# Approximate values from a learned model for materials that may not exist (not simulated directly)

| compound | space group | method | result |
|---|---|---|---|
| Tb-Pd-Pt compound Tb₆Pd₂Pt | No. 71 | ML-DFT (r2SCAN) | highest plasma frequency 1.9 eV |
| KPb2I5 | P31c | ML-r²SCAN+rVV10 | longitudinal sound speed 2.1 km/s |
| BaCu₃Ge (barium copper germanide) | No. 129 | ML-DFT (r2SCAN) | plasmonic quality −ε1/ε2 at 633 nm 0.2 |
| Ba₃Te₂I₄ | No. 12 | ML-r²SCAN+rVV10 | highest longitudinal phonon frequency at gamma 160 cm-1 |